Estimates from a network trained on simulations for possibly hypothetical materials:

ML-r²SCAN+rVV10 run on Sr3P2O8(0001)/RbO(001) stack finished: minimum interfacial distance = 2.47 Å
ML-r²SCAN run on La2CuAl3 [#69] finished: maximum spin moment within an atomic sphere = 0.11 Bohr magnetons
ML-r²SCAN+rVV10 run on Al(BH3)2I3 [#12] finished: m*_h,∥c = 2.01 m_0
ML-GW (G0W0@r²SCAN) run on ordered Sn0.25Ge0.5Si0.25 [#122] finished: estimated min. direct gap (incl. SOC) = 1.03 eV